KAlP₂ (Cmme) was studied in ML-r²SCAN, where its direction-averaged phonon thermal conductivity of the isotopically pure crystal at room temperature from the Boltzmann transport equation with r2SCAN equals 4 W/(m·K).